# A fitted model's guesses for known or invented materials (not simulated directly)

P6/mmm LaCu2(0001) on P-4m2 InGaSb2(112) [zincblende (110)]
functional: ML-r²SCAN+rVV10 with HSE06 band edges
remark: this method failed a lab check
barrier height Φ_Bn: -0.01 eV

Pd(001)/LiNbO₃(112̄0) (lithium niobate type) stack
functional: ML-r²SCAN+rVV10 with HSE06 band edges
barrier height Φ_Bn: 1.37 eV